Calculated results with some random noise added

monoclinic HfO2, Ta on the Hf sublattice paired with Si occupying one Hf site at nearest-neighbour distance | approximate HSE06 | fixed-charge binding energy (q = +2) 0.08 eV
zircon-type HfSiO4, complex of N occupying one O site and the N-on-O substitution at nearest-neighbour separation | approximate HSE06 | charge-neutral pair binding energy 1.05 eV
sinoite (Si2N2O), complex of one P atom in place of a host Si atom and a single P atom replacing Si at nearest-neighbour separation | approximate HSE06 | binding energy (Fermi level at mid-gap) -1.23 eV
α-quartz SiO2 [P3221], vacancy of O next to a vacancy of Si | approximate HSE06 (remark: a lower state of v_O–v_Si(+2) may be missing; v_O–v_Si(+2) may not be converged) | complex binding energy for total charge +2 3.69 eV
cubic GaP, vacancy of Ga next to a vacancy of P | approximate HSE06 (remark: v_Ga can rearrange into a lower defect; v_P can rearrange into a lower defect) | binding energy (attraction positive) for v_Ga(0) + v_P(+2) → v_Ga–v_P(+2) 2.79 eV
zincite (ZnO), In_Zn-V_Zn complex | approximate HSE06 | binding energy at E_F = the valence band's top 0.53 eV
4H-SiC, single Ga atom replacing Si paired with a single Si atom replacing C at nearest-neighbour distance | approximate HSE06 (remark: Ga_Si–Si_C can rearrange into a lower defect) | defect-pair binding energy for Ga_Si(-1) + Si_C(0) → Ga_Si–Si_C(-1) -0.41 eV
diamond-cubic Ge [Fd-3m], nearest-neighbor pair of sulfur substituting for germanium and sulfur replacing a germanium atom | approximate HSE06 | neutral-state association energy 1.46 eV